- Rb₆BaCl₈ (R3̄): ML-r2SCAN+rVV10 E_coh per atom 3.59 eV/atom